intermetallic TaMn in Pm-3m by ML-r²SCAN → elastic modulus 333 GPa
NiBi2B4O10 in P21/c by ML-r²SCAN → elastic modulus 167 GPa
Mg2V4PtAu3C2 in P-6m2 by ML-r²SCAN → elastic modulus 195 GPa
intermetallic Zr3Os4Zn in Im-3m by ML-r²SCAN → elastic modulus 258 GPa
Tm3TaNbSe3S in Pm by ML-r²SCAN → elastic modulus 141 GPa
NH4LuHP3O10 in P-1 by ML-r2SCAN+rVV10 → elastic modulus 64 GPa
TbMo6Te8 in R-3 by ML-r²SCAN → elastic modulus 81 GPa
intermetallic WSn3 in Cm by ML-r²SCAN → elastic modulus 106 GPa
BiCdPtO6 in P42nm by ML-r2SCAN+U → elastic modulus 135 GPa
CuAl2AsSe2 in I-4m2 by ML-r2SCAN+rVV10 → elastic modulus 88 GPa
Ba7Al4In6Se6S16 in R3 by ML-r2SCAN+rVV10 → elastic modulus 45.0 GPa
Lu3SbS2 in Pmn21 by ML-r2SCAN+rVV10 → elastic modulus 131 GPa
SrBiLiOSe2 in P21/m by ML-r²SCAN → elastic modulus 55 GPa
Ba2As2O7 in Immm by ML-r2SCAN+rVV10 → elastic modulus 89 GPa
V2MoO8 in C2/m by ML-r²SCAN → elastic modulus 193 GPa
HfNb2Os9 in R-3m by ML-r²SCAN → elastic modulus 309 GPa